Sr3Sc2UO9 (P-3m1, no. 164) / ML-HSE06 / predicted band gap Eg 3.64 eV
bilayer Li3TeO3(OH) / ML-r2SCAN+rVV10 (remark: this method failed a lab check) / reversible work of separation per unit interface area 0.290 J m-2